ML estimates for possibly hypothetical materials:

| Compound | Theory | Unrelaxed W_sep [J/m2] |
|---|---|---|
| monolayer PdSe2 on Mo(110) | ML-r²SCAN+rVV10 | 4.63 |
| ML SnSe supported on Cr (110) | ML-r²SCAN+rVV10 | 4.11 |
| ML InSe supported on Fe (110) | ML-r²SCAN+rVV10 | 2.31 |
| ML ZrNCl supported on ZrSiS | ML-r²SCAN+rVV10 | 0.24 |